Neural-network predictions for materials that may not exist:

At the ML-r²SCAN+U level, Li4CrF7 (F-43m, No. 216) shows a hole mass of 23.1 m₀. According to ML-r2SCAN, RbTl2NpF8 (I-4m2, No. 119) has a hole mass of 5.1 m₀.